# A fitted model's guesses for real and hypothetical materials (not calculations)

formula; functional; remark; result
Pb₂ZrTiO₆ (100) (I4mm) [perovskite (110)] deposited on Si (110) (Fd3̄m), fit 3; ML-r2SCAN+rVV10 with HSE06 band edges; -; E_c(Pb₂ZrTiO₆) - E_c(Si) -0.07 eV
P-4m2 AlGaAs2(100) [zincblende (110)] on Fm-3m BaS(100); ML-r2SCAN+rVV10 with HSE06 band edges; -; E_c(AlGaAs₂) - E_c(BaS) 0.23 eV
NaCl (100) (Fm3̄m) deposited on SiC₂N₄ (110) (Pn3̄m); ML-r2SCAN+rVV10 with HSE06 band edges; -; E_c(NaCl) - E_c(SiC₂N₄) 0.61 eV
PbI₂ (0001) (P6₃mc) [4H polytype] deposited on ZnHo₂O₄ (111) (Fd3̄m); ML-r2SCAN+rVV10 with HSE06 band edges; 4f levels left out; E_c(PbI₂) - E_c(ZnHo₂O₄) -3.40 eV
AlInP₂ (100) (P4̄m2) [zincblende (110)] deposited on Pd₃P₂S₈ (0001) (P3̄m1); ML-r2SCAN+rVV10 with HSE06 band edges; -; E_c(AlInP₂) - E_c(Pd₃P₂S₈) 0.98 eV
SnO₂ (101) (P4₂/mnm) deposited on Na₂PtO₂ (001) (Immm); ML-r2SCAN+rVV10 with HSE06 band edges; -; E_c(SnO₂) - E_c(Na₂PtO₂) -2.52 eV
Ca₄Sb₂O (001) (I4/mmm) deposited on ZnS (110) (F4̄3m), fit 2; ML-r2SCAN+rVV10 with HSE06 band edges; -; E_c(Ca₄Sb₂O) - E_c(ZnS) -0.09 eV
La₂O₂S (011̄1) (P3̄m1) deposited on RbF (100) (Fm3̄m); ML-r2SCAN+rVV10 with HSE06 band edges; -; E_c(La₂O₂S) - E_c(RbF) -0.06 eV
P-3m1 MgI2(0001) on P2/c Lu2WO6(001); ML-r2SCAN+rVV10 with HSE06 band edges; -; E_c(MgI₂) - E_c(Lu₂WO₆) 0.47 eV
NaMgF₃ (001) (Pnma) deposited on CdSe (110) (F4̄3m); ML-r2SCAN+rVV10 with HSE06 band edges; -; E_c(NaMgF₃) - E_c(CdSe) 3.69 eV
ZrCl₂ (0001) (R3m) deposited on Ta₃N₅ (110) (Cmcm); ML-r2SCAN+rVV10 with HSE06 band edges; -; E_c(ZrCl₂) - E_c(Ta₃N₅) 0.49 eV
RuAl₂ (001) (Fddd) deposited on ZrO₂ (110) (Fm3̄m); ML-r2SCAN+rVV10 with HSE06 band edges; -; E_c(RuAl₂) - E_c(ZrO₂) -0.23 eV
Bi₂Se₃O₁₀ (100) (C2/c) deposited on GaAs (111)A (F4̄3m), fit 2; ML-r2SCAN+rVV10 with HSE06 band edges; -; E_c(Bi₂Se₃O₁₀) - E_c(GaAs) 0.30 eV
ThS₂ (100) (Pnma) deposited on InGaSb₂ (100) (P4̄m2) [zincblende (110)], fit 3; ML-r2SCAN+rVV10 with HSE06 band edges; -; E_c(ThS₂) - E_c(InGaSb₂) -0.12 eV
TlF (001) (Pbcm) deposited on BP (110) (F4̄3m); ML-r2SCAN+rVV10 with HSE06 band edges; -; E_c(TlF) - E_c(BP) 0.44 eV
GaSe (0001) (P6₃/mmc) deposited on ZrO₂ (101) (P4₂/nmc); ML-r2SCAN+rVV10 with HSE06 band edges; -; E_c(GaSe) - E_c(ZrO₂) -1.38 eV
P4mm PbTiO3(100) on P-3m1 HfSe2(0001); ML-r2SCAN+rVV10 with HSE06 band edges; -; E_c(PbTiO₃) - E_c(HfSe₂) 1.88 eV
GeTe (100) (Fm3̄m) deposited on SrMg₂N₂ (0001) (P3̄m1); ML-r2SCAN+rVV10 with HSE06 band edges; -; E_c(GeTe) - E_c(SrMg₂N₂) -1.68 eV
Fm-3m SrF2(110) on Pnma LaYO3(001); ML-r2SCAN+rVV10 with HSE06 band edges; -; E_c(SrF₂) - E_c(LaYO₃) -1.16 eV
Y₂SiO₅ (201̄) (C2/c) deposited on Bi₄Si₃O₁₂ (110) (I4̄3d); ML-r2SCAN+rVV10 with HSE06 band edges; -; E_c(Y₂SiO₅) - E_c(Bi₄Si₃O₁₂) 1.42 eV
ZnSiO₃ (100) (C2/c) deposited on ZnO (101̄0) (P6₃mc); ML-r2SCAN+rVV10 with HSE06 band edges; -; E_c(ZnSiO₃) - E_c(ZnO) 1.96 eV
I4/mcm Ba3TiS5(001) on Fm-3m LiF(100); ML-r2SCAN+rVV10 with HSE06 band edges; -; E_c(Ba₃TiS₅) - E_c(LiF) -3.95 eV
RbF (100) (Fm3̄m) deposited on CuSbS₂ (001) (Pnma); ML-r2SCAN+rVV10 with HSE06 band edges; -; E_c(RbF) - E_c(CuSbS₂) 3.51 eV
RbBr (110) (Fm3̄m) deposited on BiAlO₃ (112̄0) (R3c); ML-r2SCAN+rVV10 with HSE06 band edges; -; E_c(RbBr) - E_c(BiAlO₃) 1.38 eV
MgB₄ (100) (Pnma) deposited on BaAl₂O₄ (0001) (P6₃22); ML-r2SCAN+rVV10 with HSE06 band edges; -; E_c(MgB₄) - E_c(BaAl₂O₄) 0.11 eV
CaO (100) (Fm3̄m) deposited on LiI (100) (Fm3̄m); ML-r2SCAN+rVV10 with HSE06 band edges; -; E_c(CaO) - E_c(LiI) -0.16 eV
P41212 SiO2(101) on R-3m CdCl2(0001); ML-r2SCAN+rVV10 with HSE06 band edges; -; E_c(SiO₂) - E_c(CdCl₂) 2.01 eV
I-42d AgAlS2(101) on F-43m GaP(100), fit 2; ML-r2SCAN+rVV10 with HSE06 band edges; -; E_c(AgAlS₂) - E_c(GaP) 0.22 eV
Pna21 ZnSiN2(010) on P63mc ZnO(10-10); ML-r2SCAN+rVV10 with HSE06 band edges; -; E_c(ZnSiN₂) - E_c(ZnO) 2.63 eV
Mg₂SiO₄ (101) (Pnma) deposited on Na₃AgO₂ (110) (Ibam); ML-r2SCAN+rVV10 with HSE06 band edges; -; E_c(Mg₂SiO₄) - E_c(Na₃AgO₂) 1.85 eV
SnO (001) (P4/nmm) deposited on Sm₂O₂S (011̄1) (P3̄m1); ML-r2SCAN+rVV10 with HSE06 band edges; 4f levels left out; E_c(SnO) - E_c(Sm₂O₂S) -2.14 eV
Fm-3m CsF(110) on P63mc ZnO(0001)B, fit 2; ML-r2SCAN+rVV10 with HSE06 band edges; -; E_c(CsF) - E_c(ZnO) 2.65 eV